# A fitted model's guesses for possibly hypothetical materials (not calculations)

We ran ML-r²SCAN+rVV10 on C2/c Y2GeO5(10-1) on P-6m2 NbN(10-10) (remark: this method failed a lab check) and found that its work of separation (WoS) is 1.05 J/m2. When Fm-3m NaCl(100) on Fm-3m VN(100) is calculated with ML-r²SCAN+rVV10 (remark: this method failed a lab check), the work of separation (WoS) is 0.48 J/m2. When Pm-3m SrHg(100) on Fd-3m YRh2(111) is calculated with ML-r²SCAN+rVV10 (remark: this method failed a lab check), the work of separation (WoS) is 2.57 J/m2. We ran ML-r²SCAN+rVV10 on P4/n SrBr2(001) on P63/mmc BN(0001) (remark: this method failed a lab check) and found that its work of separation (WoS) is 0.23 J/m2. When the TiSi(001) [Pnma]/GaSb(110) [F-43m] interface is calculated with ML-r²SCAN+rVV10 (remark: this method failed a lab check), the work of separation (WoS) is 1.32 J/m2. When the Mo2N(001) [I4_1/amd]/AgAlSe2(101) [I-42d] interface, lattice match 3 is calculated with ML-r²SCAN+rVV10 (remark: this method failed a lab check), the work of separation (WoS) is 1.60 J/m2. When the Bi12GeO20(100) [I23]/LiCl(100) [Fm-3m] interface is calculated with ML-r²SCAN+rVV10 (remark: this method failed a lab check), the work of separation (WoS) is 0.51 J/m2. We ran ML-r²SCAN+rVV10 on the RuO2(101) [P4_2/mnm]/KMgF3(100) [Pm-3m] interface, lattice match 3 (remark: this method failed a lab check) and found that its work of separation (WoS) is 0.91 J/m2.